Surrogate-model predictions

ZrO2 (space group P21/c), C_O + V_O complex, q = -2, monoclinic
functional: estimated r2SCAN
migration barrier: 2.95 eV